Estimates from a network trained on simulations for possibly hypothetical materials.

When monoclinic NiAgCaF$_{6}$ (C2/c) is calculated with ML-r2SCAN+U, the formation energy is -2.57 eV/atom.